ML estimates for materials that may not exist (not simulated directly).

1. Ca2LaO4Ga2 in P-4m2: ML-r2SCAN reflectivity for light of wavelength 650 nm 35.4 %